| Crystal | Symmetry | System | Theory | Result |
|---|---|---|---|---|
| hexagonal MnCaOS | P63mc, #186 | temperature: 300 | ML-r2SCAN meta-GGA | average lattice thermal conductivity κ_L at 300 K without isotope scattering (Boltzmann transport equation, r2SCAN) 6.7 W m-1 K-1 |
| orthorhombic C8H9BrO2 | Pnma, #62 | temperature: 300 | ML-r2SCAN meta-GGA | average lattice thermal conductivity κ_L at 300 K without isotope scattering (Boltzmann transport equation, r2SCAN) 1.31 W m-1 K-1 |
| monoclinic CuBeBaO3 | C2/m, #12 | T/K = 300 | ML-r2SCAN meta-GGA | phonon thermal conductivity of the isotopically pure crystal 4.7 W m-1 K-1 |
| orthorhombic PdFr2Te2 | Immm, #71 | temperature: 300 | ML-r2SCAN+rVV10 | average lattice thermal conductivity κ_L at 300 K without isotope scattering (Boltzmann transport equation, r2SCAN) 1.19 W m-1 K-1 |
| BBiO3 | Pnma | at 300 K | ML-r2SCAN meta-GGA | phonon thermal conductivity of the isotopically pure crystal 2.29 W m-1 K-1 |
| Ca2ScTlS5 | Cmc21 | at 300 K | ML-r2SCAN+rVV10 | phonon thermal conductivity of the isotopically pure crystal 1.10 W m-1 K-1 |
| orthorhombic Nb2Zr6O17 | Ima2, #46 | temperature: 300 | ML-r2SCAN meta-GGA | average lattice thermal conductivity κ_L at 300 K without isotope scattering (Boltzmann transport equation, r2SCAN) 2.47 W m-1 K-1 |
| monoclinic CrAcO4Cl | C2/m, #12 | T/K = 300 | ML-r2SCAN meta-GGA | phonon thermal conductivity of the isotopically pure crystal 1.57 W m-1 K-1 |